{"compound": "Pd3B deposited on AlSb(110)", "method": "ML-DFT-r2SCAN", "interfacial energy σ [J/m^2]": -0.30}
{"compound": "Rh2Ge deposited on Si(111)", "method": "ML-DFT-r2SCAN", "interfacial energy σ [J/m^2]": -0.66}
{"compound": "IrTe2 deposited on SiGe(110)", "method": "ML-DFT-r2SCAN", "interfacial energy σ [J/m^2]": 0.42}
{"compound": "ScAs deposited on CdZnTe2(110)", "method": "ML-DFT-r2SCAN", "interfacial energy σ [J/m^2]": 0.50}
{"compound": "NbS deposited on SiGe(110)", "method": "ML-DFT-r2SCAN", "interfacial energy σ [J/m^2]": 0.53}
{"compound": "PtSn on GaP(001)", "method": "ML-DFT-r2SCAN", "interfacial energy σ [J/m^2]": 0.93}
{"compound": "AuGa2 on N-terminated diamond(111)", "method": "ML-DFT-r2SCAN", "interfacial energy σ [J/m^2]": 4.23}
{"compound": "RuAl deposited on InGaP2(001)", "method": "ML-DFT-r2SCAN", "interfacial energy σ [J/m^2]": 0.65}
{"compound": "TaS2 deposited on Si(001), with segregated N", "method": "ML-DFT-r2SCAN", "interfacial energy σ [J/m^2]": 0.31}
{"compound": "Eu deposited on ZnO(000-1)", "method": "ML-DFT-r2SCAN", "interfacial energy σ [J/m^2]": -5.60}
{"compound": "Ta2B deposited on Si(111)", "method": "ML-DFT-r2SCAN", "interfacial energy σ [J/m^2]": 1.19}
{"compound": "W5Si3 deposited on InP(001)", "method": "ML-DFT-r2SCAN", "interfacial energy σ [J/m^2]": 1.27}